amorphous (Nb2O5)0.448(La2O3)0.276(TiO2)0.276 was studied in ML-DFT-r2SCAN (remark: a learned potential made the glass), where its static dielectric constant equals 23.8.
Cd(0001) bonded to YVO4(110) (zircon type) was studied in ML-r2SCAN+rVV10 with HSE06 band edges, where its electron barrier equals 0.27 eV.
Within ML-r2SCAN+U, Sc2V6CoO15 (space group Cmce) is found to have a hole mass of 7.4 m_e.
Within ML-RPBE, the (20-1) surface plane of Ca2Ru7O18 (space group P-1, #2) is found to have an adsorption energy of H by RPBE of -1.13 eV.
Within ML-r2SCAN+U and HSE06, RbAg2Zn2F7 (space group I4/mmm, #139) is found to have a static dielectric constant of 12.5.
A dilute solid solution of silver in hafnium (space group P63/mmc, #194) was studied in ML-DFT-r2SCAN, where its heat of solution from its element equals 0.45 eV.
Within ML-r2SCAN with HSE06's shift, amorphous Ge16Si59Se25 (at.%) (remark: a learned potential made the glass; this method failed a lab check) is found to have a predicted Tauc gap of 1.22 eV.
Within ML-DFT-r2SCAN, a dilute Zr solute in Sn (space group I41/amd) is found to have a heat of solution from its element of 0.24 eV.